Surrogate-model predictions

a tetragonal Ba$_4$Sb$_2$O (001)/cubic calcium oxide (100) junction was studied in ML-predicted r²SCAN+rVV10, where its work of separation equals 0.49 J/m².
Within ML-predicted r²SCAN+rVV10, an orthorhombic BaCu$_2$S$_2$ (001)/orthorhombic SrSi$_6$N$_8$ (010) junction is found to have a work of separation of 1.4 J/m².
Within ML-predicted r²SCAN+rVV10, a cubic tantalum (100)/cubic HfRu (100) junction is found to have a work of separation of 7.07 J/m².
a tetragonal V$_3$B$_2$ (100)/tetragonal zirconium trialuminide (101) junction was studied in ML-predicted r²SCAN+rVV10, where its work of separation equals 4.25 J/m².
a hexagonal tungsten carbide (11-20)/rhombohedral magnesium titanate (0001) junction was studied in ML-predicted r²SCAN+rVV10 (remark: this method failed a lab check: work of separation), where its work of separation equals 1.66 J/m².
Within ML-predicted r²SCAN+rVV10, a cubic tantalum nitride (100)/orthorhombic potassium peroxide (110) junction (remark: this method failed a lab check: work of separation) is found to have a work of separation of 1.66 J/m².
a cubic cesium (100)/rhombohedral NaInS$_2$ (10-14) junction was studied in ML-predicted r²SCAN+rVV10 (remark: this method failed a lab check: work of separation), where its work of separation equals 0.63 J/m².
a cubic Ni$_3$Ge (100)/rhombohedral nickel carbide (11-23) junction was studied in ML-predicted r²SCAN+rVV10, where its work of separation equals 5.24 J/m².
Within ML-predicted r²SCAN+rVV10, Imm2 Cu2SnTe3(101) on Pm-3m LuMg(100) is found to have a work of separation of 2.57 J/m².
Within ML-predicted r²SCAN+rVV10, an orthorhombic YGe (010)/monoclinic zirconia (111) junction (remark: this method failed a lab check: work of separation) is found to have a work of separation of 1.33 J/m².
a cubic SrTl (111)/cubic cadmium sulfide (110) junction was studied in ML-predicted r²SCAN+rVV10 (remark: this method failed a lab check: work of separation), where its work of separation equals 1.11 J/m².
Within ML-predicted r²SCAN+rVV10, Pm-3m BaMoO3(110) on Fd-3m Fe3O4(100) is found to have a work of separation of 1.72 J/m².
a rhombohedral diyttrium carbide (0001)/rhombohedral Ge$_4$As$_2$Te$_7$ (0001) junction was studied in ML-predicted r²SCAN+rVV10 (remark: this method failed a lab check: work of separation), where its work of separation equals 2 J/m².
Within ML-predicted r²SCAN+rVV10, I4/mmm In(101) on R-3 CaPtF6(11-20) (remark: this method failed a lab check: work of separation) is found to have a work of separation of 1.07 J/m².
Within ML-predicted r²SCAN+rVV10, P21/m Pt6Si5(001) on R-3m Y2C(0001) is found to have a work of separation of 3.97 J/m².
Within ML-predicted r²SCAN+rVV10, an orthorhombic BaPd (010)/hexagonal Ti$_2$InN (0001) junction is found to have a work of separation of 1.39 J/m².
Within ML-predicted r²SCAN+rVV10, a tetragonal tribarium silicate (110)/cubic lanthanum stannate (100) junction is found to have a work of separation of 2.23 J/m².
Within ML-predicted r²SCAN+rVV10, a monoclinic niobium diarsenide (001)/cubic TbMg (111) junction is found to have a work of separation of 3.33 J/m².
Within ML-predicted r²SCAN+rVV10, a cubic LaPb$_3$ (110)/rhombohedral NaHoS$_2$ (0001) junction (remark: this method failed a lab check: work of separation) is found to have a work of separation of 0.96 J/m².
Within ML-predicted r²SCAN+rVV10, I4/mcm Ta2Si(101) on Fm-3m Co2FeAl(100) is found to have a work of separation of 4.53 J/m².
Within ML-predicted r²SCAN+rVV10, a tetragonal pentamolybdenum trisilicide (101)/orthorhombic Na$_2$PtO$_2$ (011) junction (remark: this method failed a lab check: work of separation) is found to have a work of separation of 1.58 J/m².
Within ML-predicted r²SCAN+rVV10, a tetragonal V$_3$B$_2$ (100)/tetragonal magnesium fluoride (100) junction (remark: this method failed a lab check: work of separation) is found to have a work of separation of 1.2 J/m².
Within ML-predicted r²SCAN+rVV10, a hexagonal Ta$_3$AlC$_2$ (0001)/monoclinic aluminum niobate (001) junction (remark: this method failed a lab check: work of separation) is found to have a work of separation of 2.05 J/m².
Within ML-predicted r²SCAN+rVV10, a tetragonal V$_3$S (100)/tetragonal NbPd$_3$ (101) junction is found to have a work of separation of 4.27 J/m².
a hexagonal molybdenum phosphide (0001)/tetragonal AlInP$_2$ (001) [zincblende (100)] junction was studied in ML-predicted r²SCAN+rVV10 (remark: this method failed a lab check: work of separation), where its work of separation equals 3.4 J/m².
Pm-3m RuAl(110) on Cmcm VB(111) was studied in ML-predicted r²SCAN+rVV10, where its work of separation equals 4.82 J/m².
a cubic calcium fluoride (110)/cubic K$_2$Pt (110) junction was studied in ML-predicted r²SCAN+rVV10, where its work of separation equals 0.78 J/m².
Within ML-predicted r²SCAN+rVV10, a cubic palladium (100)/tetragonal copper aluminum disulfide (110) junction (remark: this method failed a lab check: work of separation) is found to have a work of separation of 1.82 J/m².
a cubic ScRh$_3$ (100)/cubic TiRu (100) junction was studied in ML-predicted r²SCAN+rVV10, where its work of separation equals 5.73 J/m².
a cubic beryllium sulfide (110)/monoclinic indium tantalate (010) junction was studied in ML-predicted r²SCAN+rVV10, where its work of separation equals 0.82 J/m².
a hexagonal CaAgAs (10-10)/cubic strontium selenide (100) junction was studied in ML-predicted r²SCAN+rVV10, where its work of separation equals 0.78 J/m².
Within ML-predicted r²SCAN+rVV10, a cubic HoMg (100)/orthorhombic Ca$_2$Ga$_2$O$_5$ (110) junction (remark: this method failed a lab check: work of separation) is found to have a work of separation of 2.38 J/m².